Estimated by a model fitted to DFT

{"formula": "α-Al2O3", "case": "vacant Al site directly beside the Al monovacancy", "xc": "estimated HSE06", "remark": "shallow levels aren't counted", "location of ε(+3/+2) above the valence band edge [eV]": 0.12}